Surrogate-model predictions

Task: estimate the ML-r²SCAN+rVV10 result for rhombohedral YOF (0001) with an orthorhombic Ca₂SnO₄ (010) overlayer.
Answer: work of separation 0.94 J/m²

Task: estimate the ML-r²SCAN+rVV10 result for tetragonal SrWO₄ (001) with a tetragonal Sr₃Ti₂O₇ (001) overlayer.
Answer: work of separation 0.79 J/m²

Task: estimate the ML-r²SCAN+rVV10 result for the Ni (001)/OsB₂ (210) interface (remark: this method has passed no lab check, and failed one on pairs that react).
Answer: work of separation 3.91 J/m²

Q: What does ML-r²SCAN+rVV10 give for tetragonal LuPO₄ (100) with a rhombohedral CrGeTe₃ (0001) overlayer?
A: The work of separation is 0.32 J/m².

Q: What does ML-r²SCAN+rVV10 give for tetragonal InGaP₂ (100) [zincblende (110)] with a cubic Mg₂GeO₄ (110) overlayer?
A: The work of separation is 1.8 J/m².

Q: What does ML-r²SCAN+rVV10 give for hexagonal Mo₂GaC (101̄2) with an orthorhombic BaPd (010) overlayer?
A: The work of separation is 1.75 J/m².

Q: What does ML-r²SCAN+rVV10 give for orthorhombic Ni₂Ge (100) with a cubic LaPb₃ (110) overlayer?
A: The work of separation is 1.98 J/m².

Task: estimate the ML-r²SCAN+rVV10 result for orthorhombic HfSi₂ (010) with a cubic YPt₃ (110) overlayer.
Answer: work of separation 4.37 J/m²

Task: estimate the ML-r²SCAN+rVV10 result for hexagonal Ti₂InN (0001) with a hexagonal Ti (0001) overlayer.
Answer: work of separation 4.47 J/m²

Q: What does ML-r²SCAN+rVV10 give for Fm-3m ZrN(100) on P-6m2 NbN(10-10)?
A: The work of separation is 2.34 J/m².

Q: What does ML-r²SCAN+rVV10 give for hexagonal CuScO₂ (101̄0) with a tetragonal Ta₂Ni (211) overlayer (remark: this method failed a lab check: work of separation)?
A: The work of separation is 2.18 J/m².

Task: estimate the ML-r²SCAN+rVV10 result for hexagonal LaCu₂ (0001) with a cubic NbC (100) overlayer.
Answer: work of separation 2.17 J/m²

Q: What does ML-r²SCAN+rVV10 give for cubic RuTe₂ (111) with a hexagonal Zr₂InN (0001) overlayer (remark: this method failed a lab check: work of separation)?
A: The work of separation is 3.43 J/m².

Task: estimate the ML-r²SCAN+rVV10 result for hexagonal PbI₂ (0001) [4H polytype] with an orthorhombic Ga (001) overlayer (remark: this method failed a lab check: work of separation).
Answer: work of separation 0.33 J/m²

Q: What does ML-r²SCAN+rVV10 give for rhombohedral MgAl₂Se₄ (0001) with a tetragonal TaP (001) overlayer (remark: this method failed a lab check: work of separation)?
A: The work of separation is 1.63 J/m².

Q: What does ML-r²SCAN+rVV10 give for Pnma Ru2Si(010) on Fm-3m TiN(100)?
A: The work of separation is 2.95 J/m².

Q: What does ML-r²SCAN+rVV10 give for Fm-3m TiC(100) on Fd-3m LiGa(110)?
A: The work of separation is 1.43 J/m².

Q: What does ML-r²SCAN+rVV10 give for orthorhombic CuTe (001) with a hexagonal ZrTe (101̄1) overlayer?
A: The work of separation is 1.26 J/m².

Q: What does ML-r²SCAN+rVV10 give for CuPd(110) on Ta-ended Ta2N(0001) (ε-Fe2N structure) (remark: this method has passed no lab check, and failed one on pairs that react)?
A: The work of separation is 5.05 J/m².

Q: What does ML-r²SCAN+rVV10 give for Pnma PtSi(101) on Pnma TiSi(110)?
A: The work of separation is 2.7 J/m².

Q: What does ML-r²SCAN+rVV10 give for I-42d CdSiAs2(101) on R-3m CuRhO2(01-12)?
A: The work of separation is 0.91 J/m².

Task: estimate the ML-r²SCAN+rVV10 result for orthorhombic Sr₂In₂O₅ (100) with a cubic CuI (100) overlayer.
Answer: work of separation 1.66 J/m²

Q: What does ML-r²SCAN+rVV10 give for cubic TiCoSb (110) with a cubic LaMg (100) overlayer (remark: this method failed a lab check: work of separation)?
A: The work of separation is 2.53 J/m².

Task: estimate the ML-r²SCAN+rVV10 result for the Pd (001)/B-ended HfB₂ (0001) interface (remark: this method has passed no lab check, and failed one on pairs that react).
Answer: work of separation 4.59 J/m²